Output of a DFT surrogate for known or invented materials (not first-principles results)

ML-r²SCAN with spin–orbit coupling run on orthorhombic RbSi3As3 (Pmn21) finished: spin-splitting coefficient αVB = 0.1144 eV Å
ML-r²SCAN run on tetragonal Mn2PbAs2 (I4/mmm) finished: single-crystal elastic constant C66 = 25.6 GPa
ML-r²SCAN+rVV10 and r²SCAN run on triclinic SrAg2SiSe3S (P1) finished: maximum TSM electromechanical coupling k² = 2.8 %
ML-r²SCAN run on tetragonal SrRuO2N (P4/mmm) finished: B/G = 1.77